ML-r²SCAN gives a single Ge ↔ Pt site swap in B1 Ge12 Pt4 (No. 204) (charge: 0) an E_f (close antisite pair) of 1.5 eV.

ML-r2SCAN+rVV10 predicts that a (112̄3) slab of Cd4 Mg1 S5 (No. 160) has a surface formation energy of 0.8 J/m2.

ML-DD-RSH-CAM with spin-orbit coupling gives NaLaHf2O6 (Pmn21) an estimated electronic band gap of 7.2 eV.

ML-HSE06 gives Ba3 Fe3 H3 I18 Na4 Ra1 (No. 216) an estimated electronic band gap of 2.1 eV.

ML-r²SCAN predicts that C4 Zn1 Zr6 (No. 63) has an estimated electronic band gap of 0.0 eV.

an ML model of a learned potential gives amorphous Se60Mg30La10 oxynitride with 27% N a density of 4.1 g cm⁻³.

ML-r²SCAN gives N3 Nb1 Sc2 (No. 194) an enthalpy of formation of -2.0 eV/atom.

ML-r2SCAN+rVV10 gives Ho1 Mg1 Na1 Te3 (No. 25) a hole effective mass m_p* of 0.6 m0.

ML-r²SCAN gives Mo2 O8 Sm1 Tl1 (No. 126) a K_0 of 58 GPa.

ML-r²SCAN gives Cu6 O8 Pd1 (No. 47) a K_0 of 133 GPa.

ML-r²SCAN gives In1 K4 O14 Sr3 V3 (No. 15) (remark: without LO-TO splitting) a highest Γ-point phonon frequency of 906 cm-1.

ML-HSE06 + SOC predicts that Mg0.375Cd0.0625Zn0.5625O/Al0.3125Ga0.6875N on In0.25Ga0.75N(10−10) (remark: this method failed a lab check) has a hole barrier from the first layer into the second layer of -0.2 eV.

ML-r²SCAN gives B2 Sn1 Ta3 (No. 194) an ω_p of 4.3 eV.

ML-r²SCAN predicts that a single C ↔ V site swap in C1 Mo1 V1 (No. 129) (charge: 0) has an E_f (close antisite pair) of 9.1 eV.

ML-r2SCAN+rVV10 predicts that single-layer MoTe₂ supported on ZrTe₂ has an unrelaxed W_sep of 0.3 J/m2.

ML-r2SCAN+rVV10 with HSE06 band edges gives cubic KI(100) on trigonal CaMg₂Sb₂(101̄1) a hole barrier from the film into the substrate of -3.0 eV.